compound, functional, remark, unrelaxed Wad [J/m²]
"a-HfO2 with a crystalline W3TaN4 metal gate, interfacial oxygen 7 nm⁻²", ML-r²SCAN, a learned potential made the glass, 4.09
a-ZrO2 with a crystalline TaW metal gate, ML-r²SCAN, a learned potential made the glass, 3.58